At the ML-r2SCAN and r2SCAN+rVV10 level, Cs3Tm2Cl9 (space group No. 164) shows a static dielectric constant of 7.
According to ML-r2SCAN, CaGd4O7 (space group No. 12) has a static dielectric constant of 23.
At the ML-r2SCAN level, Mo2B2O9 (space group C2) shows a static dielectric constant of 7.
According to ML-r2SCAN+rVV10, Hg3Re8Se16 (space group P-1) has a static dielectric constant of 15.
According to ML-HSE06, C9H6O4Zn (space group No. 14) has a static dielectric constant of 4.5.
According to ML-r2SCAN, CaScF5 (space group No. 157) has a static dielectric constant of 9.
According to ML-r2SCAN+U and HSE06, ZrMoO4 (space group No. 141) has a static dielectric constant of 25.
At the ML-r2SCAN+rVV10 and HSE06 level, Rb2Mn3S4 (space group Ibam) shows a static dielectric constant of 7.